# Learned estimates of DFT results for real and hypothetical materials (not simulated directly)

With ML-r2SCAN+rVV10, we obtain for tetragonal Dy2O2Te(102) on top of rhombohedral Ga2O3(0001) (remark: this method failed a lab check) a work of separation of 1.63 J m⁻². With ML-HSE06 hybrid DFT, we obtain for AcO(NO3) in P-62c an ε_∞ of 3.07. Calculations on NpAsTe in P4/nmm with ML-r2SCAN meta-GGA yield an E_f of -1.14 eV atom⁻¹. With ML-r2SCAN meta-GGA, we obtain for La2Ir3PdGa4 in P-3m1 a B_0 of 133 GPa. Calculations on Li on Sr's site in Ba2SrO3 in Immm with ML-DD-RSH-CAM (remark: further charges may be stable) yield an ε(+/0) − E_v of 1.16 eV. Calculations on amorphous Al63Y26Ta8Si3 oxide with ML-r2SCAN meta-GGA (remark: a learned potential made the glass) yield an energy of formation of -3.29 eV atom⁻¹. With ML-r2SCANh, we obtain for HfPoO4 in Cmc2_1 a low-frequency dielectric constant of 32.4. With ML-HSE06 on a learned potential's paths, we obtain for migration of the zinc vacancy in Zn4YGaO7 in P6_3/mmc (ion charge: 2, path: the easiest) an E_mig of 1.14 eV. With ML-r2SCAN meta-GGA, we obtain for the ZrRhIrAl (310) surface in F-43m a WF of 3.92 eV. With ML-r2SCAN meta-GGA, we obtain for Ta12Sn2WO37 in I-4 (remark: without LO-TO splitting) a highest-frequency Γ mode without LO–TO splitting of 1005 1/cm. Calculations on Hg0.625Zn0.375S0.8125Te0.1875/Zn0.0625Cd0.5Mg0.4375S on Si(110) with ML-HSE06 + spin-orbit coupling (remark: this method failed a lab check) yield a valence band offset (Hg0.625Zn0.375S0.8125Te0.1875 relative to Zn0.0625Cd0.5Mg0.4375S) of 1.28 eV. Calculations on AlSb/In0.1875Al0.8125As0.625Sb0.375 on GaAs(001) with ML-HSE06 + spin-orbit coupling (remark: this method failed a lab check) yield a valence band offset (AlSb relative to In0.1875Al0.8125As0.625Sb0.375) of 0.46 eV. Calculations on a stack with a mixed oxide of gadolinium (75%) and sodium (25%) between amorphous SiO2 and amorphous HfO2 with ML-r2SCAN meta-GGA (remark: a learned potential made the glass; this method failed a lab check; the HfO2 is largely crystalline) yield a V_t shift of -0.849 V. Calculations on cubic SrMg(111) on top of cation-ordered rock-salt Li3NbO4(100) with ML-r2SCAN+rVV10 (remark: this method failed a lab check) yield a work of separation of 0.81 J m⁻². With ML-r2SCAN with HSE06 band edges, we obtain for Eu on Ca's site in Ca2ZrTiSi2O10 in P-1 (in the growth that favours it most) (remark: further charges may be stable) a formation energy with the Fermi level at midgap of -0.45 eV. Calculations on the a-ZrO2–Si3Sn interface with ML-r2SCAN meta-GGA (remark: a learned potential made the glass) yield a rigid work of separation of 1.43 J m⁻².